A fitted model's guesses for real and hypothetical materials:

[ML-r²SCAN] xenotime-type lutetium arsenate, temperature: 300: mean lattice thermal conductivity with one isotope of each element at 300 K by the Boltzmann equation in r2SCAN = 11 W/(m K)
[ML-r²SCAN] rhombohedral SmCaPO in R-3m, No. 166, temperature: 300 K: isotopically pure lattice thermal conductivity = 6 W/(m K)
[ML-r²SCAN] monoclinic SrZn2Te2O7 in C2, No. 5, temperature: 300 K: isotopically pure lattice thermal conductivity = 1.3 W/(m K)
[ML-r2SCAN+rVV10] monoclinic Ga3MoO6 (gallium molybdenum oxide) in Cm, No. 8, temperature: 300 K: isotopically pure lattice thermal conductivity = 10 W/(m K)
[ML-r²SCAN] orthorhombic Mg6Sn2Ge (magnesium tin germanide) in Immm, No. 71, temperature: 300 K: isotopically pure lattice thermal conductivity = 5 W/(m K)
[ML-r²SCAN] rhombohedral La3AlO6 (lanthanum aluminum oxide) in R-3, No. 148, temperature: 300 K: isotopically pure lattice thermal conductivity = 4 W/(m K)
[ML-r²SCAN] tetragonal Zr-Ru-Pd-Bi compound Zr2RuPdBi2 in I-42d, No. 122, temperature: 300 K: isotopically pure lattice thermal conductivity = 8 W/(m K)
[ML-r²SCAN] Ba3Ta6Ge4O26 in C2/c, at 300 K: isotopically pure lattice thermal conductivity = 2.8 W/(m K)
[ML-r²SCAN] cubic Y2MgS4 (yttrium magnesium sulfide) in Fd-3m, No. 227, temperature: 300: mean lattice thermal conductivity with one isotope of each element at 300 K by the Boltzmann equation in r2SCAN = 9 W/(m K)
[ML-r²SCAN] tetragonal CuCrTeO6 in P4_2nm, No. 102, temperature: 300 K: isotopically pure lattice thermal conductivity = 19 W/(m K)
[ML-r²SCAN] trigonal Ba3Ra3Y4W2O18 in P-3m1, No. 164: mean lattice thermal conductivity with one isotope of each element at 300 K by the Boltzmann equation in r2SCAN = 2.2 W/(m K)
[ML-r²SCAN] orthorhombic Mg3BaO4 (magnesium barium oxide) in Pmn2_1, No. 31, temperature: 300 K: isotopically pure lattice thermal conductivity = 7 W/(m K)
[ML-r²SCAN] trigonal Na8Cu21Ag3S16 (sodium copper silver sulfide) in P-3m1, No. 164, temperature: 300: mean lattice thermal conductivity with one isotope of each element at 300 K by the Boltzmann equation in r2SCAN = 0.6 W/(m K)
[ML-r2SCAN+rVV10] orthorhombic RbIn2GeAs in Pnma, No. 62: mean lattice thermal conductivity with one isotope of each element at 300 K by the Boltzmann equation in r2SCAN = 2.6 W/(m K)
[ML-r²SCAN] Zn3TeS2 in Cc: mean lattice thermal conductivity with one isotope of each element at 300 K by the Boltzmann equation in r2SCAN = 14 W/(m K)
[ML-r²SCAN] triclinic Ba3Tl2Ga2Te2O5 in P-1, No. 2, temperature: 300 K: isotopically pure lattice thermal conductivity = 0.7 W/(m K)
[ML-r2SCAN+rVV10] orthorhombic RbFeSe2 (rubidium iron selenide) in Pnma, No. 62, temperature: 300 K: isotopically pure lattice thermal conductivity = 0.9 W/(m K)
[ML-r²SCAN] orthorhombic Ag2ZnSiSe4 in Pmn2_1, No. 31, temperature: 300 K: isotopically pure lattice thermal conductivity = 0.7 W/(m K)
[ML-r2SCAN+U+rVV10] triclinic Mn6ZnCdBr16 (manganese zinc cadmium bromide) in P-1, No. 2, temperature: 300 K: isotopically pure lattice thermal conductivity = 1.0 W/(m K)
[ML-r2SCAN+U] Fe17O18 in P-1, at 300 K: isotopically pure lattice thermal conductivity = 5 W/(m K)
[ML-r²SCAN] trigonal Sr2GeAs4F27 in P3, No. 143, temperature: 300 K: isotopically pure lattice thermal conductivity = 0.5 W/(m K)
[ML-r²SCAN] orthorhombic La2SnS5 (lanthanum tin sulfide) in Pbam, No. 55, temperature: 300 K: isotopically pure lattice thermal conductivity = 2.3 W/(m K)
[ML-r²SCAN] orthorhombic Mg6Cd2SeTe7 in P2_12_12_1, No. 19, temperature: 300: mean lattice thermal conductivity with one isotope of each element at 300 K by the Boltzmann equation in r2SCAN = 4 W/(m K)
[ML-r²SCAN] monoclinic LaAg2BiS4 (lanthanum silver bismuth sulfide) in P2/m, No. 10, temperature: 300: mean lattice thermal conductivity with one isotope of each element at 300 K by the Boltzmann equation in r2SCAN = 0.7 W/(m K)